ML estimates for possibly hypothetical materials

When I41/amd GdVO4(110) on Pnma Ir2Si(010) is calculated with ML-r²SCAN+rVV10 (remark: this method failed a lab check), the work of separation (WoS) is 1.36 J m-2.